# Neural-network predictions for real and hypothetical materials (not calculations)

crystal & symmetry & theory & remark & pressure derivative of the band gap [meV/GPa] \\
\hline
AgInSnSe4 & I-4, tetragonal & ML-r²SCAN+rVV10 & - & -11 \\
Ba3Lu2O3S4 & P6_3, hexagonal & ML-DFT-r2SCAN & - & -9 \\
antimony oxybromide & P2_1/c, monoclinic & ML-DFT-r2SCAN & - & -45 \\
CdHgTe2Rh2O9 & P4_2/mnm, tetragonal & ML-r²SCAN+U & - & 15 \\
C14H12TcN2O4Se & P-1, triclinic & ML-r²SCAN+rVV10 & - & -48 \\
SrTb2O4 & Pnma, orthorhombic & ML-r²SCAN+rVV10 & 4f levels left out & -9 \\
Li3Sn2B5O11 & Cm, monoclinic & ML-DFT-r2SCAN & - & -48 \\
LiC3O5Br4H & P-1, triclinic & ML-DFT-r2SCAN & - & -37 \\
H15C15Cl4O3 & P4_2/n, tetragonal & ML-r²SCAN+rVV10 & - & -37 \\
CaCuHoTeS2 & Cmcm, orthorhombic & ML-DFT-r2SCAN & 4f levels left out & 18 \\
Ca2CrO4 & C2, monoclinic & ML-r²SCAN+U & - & -5 \\
Fr2PdSe2 & Immm, orthorhombic & ML-DFT-r2SCAN & - & 13 \\
BaAu2SnSe3S & P1 & ML-r²SCAN+rVV10 & - & -158 \\
In11Nb3O24 & P1, triclinic & ML-DFT-r2SCAN & - & 33 \\
BaRaMnPdO6 & P-3m1 & ML-DFT-r2SCAN & - & 5 \\
C20H32Cl9In3S4 & P1, triclinic & ML-r²SCAN+rVV10 & - & 10 \\
BiMg2CuO6 & R3, rhombohedral & ML-DFT-r2SCAN & - & 11 \\
Li2In2SnSe6 & Cmmm, orthorhombic & ML-r²SCAN+rVV10 & - & -37 \\
C10H10Cl8N2Sn & P-1, triclinic & ML-r²SCAN+rVV10 & - & -35 \\
bismuth niobate & Cmmm, orthorhombic & ML-DFT-r2SCAN & - & -35 \\
CaW(PO4)2 & Pm-3m, cubic & ML-r²SCAN+U & - & 4 \\
Th3BiSb3 & R3c & ML-r²SCAN+rVV10 & - & -21 \\
C5H6N4 & P-1 & ML-r²SCAN+rVV10 & - & -89 \\
Ca2PtSnO6 & P-1, triclinic & ML-DFT-r2SCAN & - & 25 \\